{"compound": "Ba6Al15In8Rh6", "space_group": "P4/mmm", "method": "ML-r²SCAN", "energy of formation [eV/atom]": -0.58}
{"compound": "Se2Cr2C3", "space_group": "C2/m", "method": "ML-r²SCAN", "energy of formation [eV/atom]": -0.09}